- HoScRh (Pnma), (201) face: ML-r2SCAN specific surface energy 1.30 J/m²
- HfAl (Cmcm), (041) surface: ML-r2SCAN specific surface energy 1.96 J/m²
- Ca3Cu2Zn (P4/mmm), (111) face: ML-r2SCAN specific surface energy 0.71 J/m²
- FrCs7Hg4O8 (P-1), (001) surface: ML-r2SCAN+rVV10 specific surface energy 0.27 J/m²
- Cu2NiTiO4 (P2/c), (001) face: ML-r2SCAN specific surface energy 0.88 J/m²
- Sr2As7Cl (P21/m), (111) surface: ML-r2SCAN specific surface energy 0.28 J/m²
- Ba2GdSbO6 double perovskite, (111) face: ML-r2SCAN specific surface energy 1.51 J/m²
- Ni5Si3 (R-3m), (01-15) face: ML-r2SCAN specific surface energy 1.61 J/m²
- KAcGe (Pnma), (101) face: ML-r2SCAN specific surface energy 0.44 J/m²
- Y7Ti7In7Mo4C (I4/mmm), (110) face: ML-r2SCAN specific surface energy 1.46 J/m²
- Au2CuAl (Cm), (111) face: ML-r2SCAN specific surface energy 1.10 J/m²
- NaAlTeS (I2_12_12_1), (011) face: ML-r2SCAN+rVV10 specific surface energy 0.51 J/m²
- Mn2Co8Ga4AlSi (R-3m), (11-20) face: ML-r2SCAN specific surface energy 2.04 J/m²
- LiAlS2 (I-42d), (102) surface: ML-r2SCAN specific surface energy 0.73 J/m²
- cubic NpPd3, (100) face: ML-r2SCAN specific surface energy 1.62 J/m²
- Sc3Zn4Cu (P3_121), (10-11) face: ML-r2SCAN specific surface energy 1.46 J/m²